Crystal; Symmetry; System; Functional; Formation enthalpy [eV]
Nb7SeN12; Pm; neutral N vacancy, N-rich; ML-DFT-r2SCAN; -0.61
Hf3Cu4; I4/mmm; neutral Cu vacancy, Cu-rich; ML-DFT-r2SCAN; 1.29
LaVO4; Cmcm; neutral O vacancy, O-rich; ML-DFT-r2SCAN; 5.32
MgCd₂Se₃; Imm2, no. 44; neutral selenium monovacancy, in the selenium-rich limit; ML-r²SCAN+rVV10; 3.20